Calculated results with some random noise added

formula, space group, system, functional, remark, result
zinc-blende SiGe, F-43m, "substitutional As on the Si site and interstitial H on neighbouring sites, an ordered alloy", approximate HSE06, As_Si–H_i(0) can rearrange into a lower defect; As_Si–H_i can rearrange into a lower defect, (+2/0) level measured from the valence band maximum -0.15 eV
rhombohedral LaAlO3, -, first-neighbour pair formed by N substituting for O and the V_La defect, approximate HSE06, -, transition level for +3/+2 relative to the VBM 0.58 eV